## glassy In₁₃As₂₁Se₆₆
ML-r2SCAN with HSE06's shift results
remark: a learned potential made the glass; this method failed a lab check
predicted optical gap E_opt from Tauc extrapolation: 1.5 eV

## amorphous Ge8Se56S36
ML-r2SCAN with HSE06's shift results
remark: a learned potential made the glass; this method failed a lab check
predicted optical gap E_opt from Tauc extrapolation: 1.8 eV

## glassy (SiO₂)₀.₈₃(MgO)₀.₀₉(GeO₂)₀.₀₈
ML-r2SCAN with HSE06's shift results
remark: a learned potential made the glass; this method failed a lab check
predicted optical gap E_opt from Tauc extrapolation: 6.1 eV

## glassy (HfO₂)₀.₈₄(TiO₂)₀.₁₆
ML-r2SCAN with HSE06's shift results
remark: a learned potential made the glass; this method failed a lab check
predicted optical gap E_opt from Tauc extrapolation: 4.3 eV

## glassy Ge₇Sb₂₁Se₇₂
ML-r2SCAN with HSE06's shift results
remark: a learned potential made the glass; this method failed a lab check
predicted optical gap E_opt from Tauc extrapolation: 1.4 eV

## amorphous Pb30Te30Al20Bi20 oxide
ML-r2SCAN with HSE06's shift results
remark: a learned potential made the glass; this method failed a lab check
predicted optical gap E_opt from Tauc extrapolation: 3.4 eV

## glassy (Al₂O₃)₀.₃₈₃(SrO)₀.₄₉₆(Y₂O₃)₀.₁₂
ML-r2SCAN with HSE06's shift results
remark: a learned potential made the glass; this method failed a lab check
predicted optical gap E_opt from Tauc extrapolation: 5.2 eV

## glassy Pb₃₇Ba₃₃Sb₁₇Se₁₃
ML-r2SCAN with HSE06's shift results
remark: a learned potential made the glass; this method failed a lab check
predicted optical gap E_opt from Tauc extrapolation: 1.2 eV